1. Cs3Zr14W8Sn2Sb4 in C2/m: ML-r2SCAN+rVV10 cell volume per atom 25 Å³ per atom
2. C22H18N4O6 in P-1: ML-r2SCAN+rVV10 cell volume per atom 9.3 Å³ per atom
3. Sr8BBr3F16 in Pmm2: ML-r2SCAN meta-GGA cell volume per atom 17 Å³ per atom
4. C22H14BrN3 in Cc: ML-r2SCAN+rVV10 cell volume per atom 10 Å³ per atom